Estimates only: a machine-learned model predicted what each named method would give, and no value below is a calculation or measurement. Some random noise has been added.

The table lists the ML-predicted r2SCAN solute segregation energy (energy with the dopant at its preferred interface site less that with it in the semiconductor) for one C atom in place of a host Si atom at the interface of Si(001) with an overlayer of Ni3Ge (remark: an idealized interface) as -0.55 eV.
ML-predicted r2SCAN segregation energy (dopant energy at the best interface site minus that inside the semiconductor) for As on a host lattice site located at the SiGe(001)/ScSi boundary (remark: an idealized interface): -1.81 eV.
The value we adopt for the ML-predicted r2SCAN best-site segregation energy of one vanadium atom in an interstitial position at the plane of contact between TaN (rock salt) and Si(111) (remark: an idealized interface) is -1.8 eV.
Density functional theory with ML-predicted r2SCAN puts the energy of segregation (dopant at the optimal interface site minus dopant in the semiconductor) for an interstitial C atom in the interfacial region of Yb3Si5/Ge(001) (remark: an idealized interface) at about -1.82 eV.
Turning to an extra Cr atom between lattice sites at the plane of contact between BaGe and Si(001) (remark: an idealized interface), the ML-predicted r2SCAN dopant segregation energy amounts to -1.76 eV.
Turning to one Co atom in an interstitial position at an interface site in the Sc3Si5/SiGe(110) stack (remark: an idealized interface), the ML-predicted r2SCAN segregation energy per dopant atom amounts to -2.9 eV.
